Approximate values from a learned model for materials that may not exist (not first-principles results):

According to ML-r2SCAN with HSE06 band edges, ScNiGa2 on GaN(10-10) (remark: this method failed a lab check) has an n-type barrier height of 0.90 eV.

At the ML-r2SCAN with HSE06 band edges level, Hf3Ge2 on 4H-SiC(0001) (remark: this method failed a lab check) shows an n-type barrier height of 0.95 eV.

According to ML-r2SCAN with HSE06 band edges, Nb3Sn on Si(111), with segregated Al (remark: this method failed a lab check) has an n-type barrier height of 0.39 eV.

At the ML-r2SCAN with HSE06 band edges level, GaN(000-1) contacted by TaNi2Ga (remark: this method failed a lab check) shows an n-type barrier height of 0.97 eV.

According to ML-r2SCAN with HSE06 band edges, 6H-SiC(0001) contacted by Ni2In (remark: this method failed a lab check) has an n-type barrier height of 1.11 eV.

At the ML-r2SCAN with HSE06 band edges level, AuZn on O-terminated diamond(111) (remark: this method failed a lab check) shows an n-type barrier height of 4.13 eV.

At the ML-r2SCAN with HSE06 band edges level, Si(110) contacted by ScGa (remark: this method failed a lab check) shows an n-type barrier height of 0.30 eV.

According to ML-r2SCAN with HSE06 band edges, Ge(110) contacted by ScGe (remark: this method failed a lab check) has an n-type barrier height of 0.54 eV.